Machine-learning estimates, not calculations

We ran ML-predicted hybrid DFT (HSE06) on a H–In defect pair (H_i–In_Si) in 4H-SiC (space group P63mc, no. 186) (remark: shallow levels aren't counted) and found that its transition level ε(-2/0) measured down from the CBM is 0.59 eV.
We ran estimated hybrid DFT (HSE06) on a Mn–Al defect pair (Mn_In–Al_Ga) in monoclinic indium gallium zinc oxide InGaZnO4 (space group P2/m, no. 10) (ordered alloy structure) (remark: shallow levels aren't counted) and found that its transition level ε(+1/+2) measured down from the CBM is 2.75 eV.
We ran estimated hybrid DFT (HSE06) on a Cu–Ga defect pair (Cu_i–Ga_Zr) in baddeleyite (ZrO2) (remark: shallow levels aren't counted) and found that its transition level ε(0/+1) measured down from the CBM is 2.49 eV.
We ran surrogate hybrid DFT (HSE06) on a Cu–W defect pair (Cu_i–W_Hf) in monoclinic HfO2 (space group P21/c, no. 14) (remark: shallow levels aren't counted) and found that its transition level ε(+1/+2) measured down from the CBM is 2.45 eV.